Surrogate-model predictions

surrogate HSE06 predicts that the Al_Hf-F_i pair in o-HfO2 in Pca21 has a E_B (neutral) of 1.5 eV.

ML-estimated HSE06 gives a complex of Te replacing a C atom and a H_i interstitial in 4H-SiC a neutral binding energy of 2.21 eV.

ML-HSE06 predicts that the nearest-neighbour pair of the Se-on-Si substitution and Ga at a site normally held by Si in silicon (remark: shallow levels aren't counted) has a ε(+1/0) − E_V of 0.97 eV.